Er2V3Cr2Ni3Hg3O20 in P2, (11-1) facet; an ML model of the study of adsorption in HSE06 (starting from r²SCAN's structures); adsorption energy of CO by HSE06: -0.90 eV
Sc2TeO2 in Immm; ML-r²SCAN+rVV10; hole mass: 0.39 m_e
AgSnClF2 in P21/m; ML-DFT (r2SCAN); hole mass: 1.96 m_e
ZnSe1−xTex (x = 0.0625)/GaAs heterostructure, (001) orientation, at the in-plane lattice constant of GaAs; ML-HSE06+SOC (remark: this method failed a lab check); electron barrier from the first layer into the second: -0.11 eV
tetragonal Sr2ZnN2 (110)/orthorhombic MgB7 (001) stack; ML-r²SCAN+rVV10 (remark: this method failed a lab check); work of separation: 2.17 J/m²
cubic GeTe (100) on α-SrTa2O6 (001), fit 2; ML-r²SCAN+rVV10 with HSE06 band edges; valence offset (film less substrate): 4.27 eV
Cs2RaGe in I41cd, (100) facet; ML-DFT (r2SCAN); surface energy: 0.18 J/m2
Hf5As3 in Pnma; ML-DFT (PBEsol); estimated band gap: 0.00 eV
ScTi10B6C8 in Cmcm; ML-DFT (r2SCAN); plasma frequency: 2.83 eV
amorphous Hf61Si32Sn7 oxide; ML-r²SCAN+rVV10 (remark: a learned potential made the glass); Young's modulus: 112 GPa
amorphous Si85Al11Ca4 oxide; ML-r²SCAN+rVV10 (remark: a learned potential made the glass); Young's modulus: 70 GPa
Ba2SiSe3S in P21/m; ML-hybrid DFT (HSE06); estimated band gap: 3.32 eV
PdZr7O16 in P1, (001) facet, from the bulk band edges; ML-hybrid DFT (HSE06); ionization potential: 8.11 eV
BiScTe3 in R3c; ML-DD-RSH-CAM with spin-orbit coupling; estimated band gap: 0.92 eV
a-Ge0.38Y0.29Ti0.17Si0.16O1.855; ML-r²SCAN with HSE06's shift (remark: a learned potential made the glass; this method failed a lab check); estimated Tauc gap: 4.62 eV
SnNbF6 in P21/c, vacant fluorine site (Vac_{F}), in the growth that favours it most; ML-r²SCAN+rVV10 with HSE06 band edges (remark: further charges may be stable); formation energy with Fermi level in mid gap: 1.31 eV
AgNbO3/SrTi0.75Ge0.25O3 on SrTiO3(001); an ML model of a dielectric-dependent hybrid+SOC (remark: this method failed a lab check); hole barrier from the first layer into the second: 0.70 eV
bilayer Nb2LiSe4; ML-r²SCAN+rVV10 (remark: this method failed a lab check); work of separation: 0.382 J/m²
LaVO4 in P2/c; ML-DFT (r2SCAN); static dielectric constant: 16.9
Te in P3121, oxygen at a substitutional site (O_{Te}); ML-DD-RSH-CAM (remark: further charges may be stable); transition level above valence band (0/-1): 0.36 eV
a-Mg0.48Si0.42La0.1O1.47; an ML model of a learned potential; density: 3.20 g/cm³
MgNiGa4 in Pmma, neutral Mg vacancy, Mg-rich; ML-DFT (r2SCAN); formation energy: 0.61 eV
a-Ge0.16Sb0.09Te0.45Se0.3; ML-r²SCAN+rVV10 (remark: a learned potential made the glass); formation energy: -0.04 eV/atom
FrCeS2 in R-3m, (10-14) facet; ML-DFT (r2SCAN); ionization potential: 2.45 eV
rhombohedral AlF3 (10-14) on orthorhombic perovskite YScO3 (001); ML-r²SCAN+rVV10 with HSE06 band edges; valence offset (film less substrate): -3.82 eV
a-SiCaMgYOxNy (Si:Ca:Mg:Y = 46:26:17:11, O:N = 61:39); ML-r²SCAN with HSE06's shift (remark: a learned potential made the glass; this method failed a lab check); estimated Tauc gap: 4.60 eV
InP/In0.8125Ga0.1875As0.5P0.5 on GaAs(110); ML-HSE06+SOC (remark: this method failed a lab check); electron barrier from the first layer into the second: -0.12 eV
film of hexagonal La (0001) on orthorhombic MoO3 (100); ML-r²SCAN+rVV10 with HSE06 band edges (remark: this method failed a lab check); electron barrier: 0.15 eV
Cu2InGaSe4 in I-42m; ML-DFT (r2SCAN); mean lattice thermal conductivity with one isotope of each element at 300 K by the Boltzmann equation in r2SCAN: 6.8 W/(m K)
NaCaHgSb in Cmm2; ML-r²SCAN+rVV10; formation energy: -0.71 eV/atom
Na2Si2O5 in Pbcn; ML-DFT (r2SCAN); mean lattice thermal conductivity with one isotope of each element at 300 K by the Boltzmann equation in r2SCAN: 3.06 W/(m K)
V2C on an AlGaN2 (000-1) substrate; ML-DFT (r2SCAN); interface energy: 1.12 J/m²